Compound; Space group; System; Theory; Result
Sr₃Ga₃NbZr₂O₁₄; P321; at 300 kelvin; ML-r²SCAN; lattice thermal conductivity without isotope scattering 1.6 W m⁻¹ K⁻¹
Ruddlesden–Popper Gd₂Ti₂O₅S₂; -; at 300 kelvin; ML-r²SCAN; lattice thermal conductivity without isotope scattering 6 W m⁻¹ K⁻¹
K₂CeBiS₄; P2/m; temperature: 300; ML-r²SCAN; isotopically pure average lattice thermal conductivity at 300 K (r2SCAN, BTE) 2.0 W m⁻¹ K⁻¹
RbAcMo₂O₈; P4/nnc; at 300 kelvin; ML-r²SCAN; lattice thermal conductivity without isotope scattering 1.6 W m⁻¹ K⁻¹
ZnAl₂SiAs₄; I4̄; temperature: 300; ML-r²SCAN; isotopically pure average lattice thermal conductivity at 300 K (r2SCAN, BTE) 35 W m⁻¹ K⁻¹
BiInS₃; Pnma; -; ML-r2SCAN+rVV10; isotopically pure average lattice thermal conductivity at 300 K (r2SCAN, BTE) 1.6 W m⁻¹ K⁻¹
Ag3As11; Cm; at 300 K; ML-r²SCAN; lattice thermal conductivity without isotope scattering 1.0 W m⁻¹ K⁻¹
Rb2BaReF8; P-6m2; at 300 K; ML-r²SCAN; lattice thermal conductivity without isotope scattering 0.9 W m⁻¹ K⁻¹
Cs₃Zn₂H₄F₃; P2₁/c; at 300 kelvin; ML-r²SCAN; lattice thermal conductivity without isotope scattering 0.6 W m⁻¹ K⁻¹
Mg₃Sc₂Ag₆Sn₃Te₁₂Se₃; Pc; temperature: 300; ML-r2SCAN+rVV10; isotopically pure average lattice thermal conductivity at 300 K (r2SCAN, BTE) 0.5 W m⁻¹ K⁻¹
Tl₂Sr₂Sn₂Mg₃Ge₄Se₁₆; I4̄2d; temperature: 300; ML-r²SCAN; isotopically pure average lattice thermal conductivity at 300 K (r2SCAN, BTE) 0.31 W m⁻¹ K⁻¹
RhIr3Se6; R3; temperature: 300; ML-r²SCAN; isotopically pure average lattice thermal conductivity at 300 K (r2SCAN, BTE) 14 W m⁻¹ K⁻¹
CuAu2NbS4; P-42c; -; ML-r²SCAN; isotopically pure average lattice thermal conductivity at 300 K (r2SCAN, BTE) 1.2 W m⁻¹ K⁻¹
SiOS; P2₁/c; at 300 kelvin; ML-r2SCAN+rVV10; lattice thermal conductivity without isotope scattering 5 W m⁻¹ K⁻¹
hexagonal perovskite Ba₅Nb₄O₁₅; -; -; ML-r²SCAN; isotopically pure average lattice thermal conductivity at 300 K (r2SCAN, BTE) 2.6 W m⁻¹ K⁻¹
Be₂Cd₅Te₄Se₃; P6₃/mmc; temperature: 300; ML-r2SCAN+rVV10; isotopically pure average lattice thermal conductivity at 300 K (r2SCAN, BTE) 2.8 W m⁻¹ K⁻¹
Hg2DyNbO6; P21/c; at 300 K; ML-r²SCAN; lattice thermal conductivity without isotope scattering 2.0 W m⁻¹ K⁻¹
Sr₂ZnAsP; Cmc2₁; at 300 kelvin; ML-r2SCAN+rVV10; lattice thermal conductivity without isotope scattering 2.1 W m⁻¹ K⁻¹
CsBaInSb₂O₈; P4₂/mnm; at 300 kelvin; ML-r²SCAN; lattice thermal conductivity without isotope scattering 4 W m⁻¹ K⁻¹
KZnPO₄; P1; at 300 kelvin; ML-r2SCAN+rVV10; lattice thermal conductivity without isotope scattering 1.0 W m⁻¹ K⁻¹
GaSi4H3Se; P21/m; at 300 K; ML-r2SCAN+rVV10; lattice thermal conductivity without isotope scattering 7 W m⁻¹ K⁻¹
Cs₄Hg₃Zn₃Ge₂Se₁₂; C2/c; -; ML-r²SCAN; isotopically pure average lattice thermal conductivity at 300 K (r2SCAN, BTE) 0.31 W m⁻¹ K⁻¹
B6Sb; R-3m; at 300 K; ML-r²SCAN; lattice thermal conductivity without isotope scattering 110 W m⁻¹ K⁻¹
HgZnSe2; I-42d; -; ML-r²SCAN; isotopically pure average lattice thermal conductivity at 300 K (r2SCAN, BTE) 0.9 W m⁻¹ K⁻¹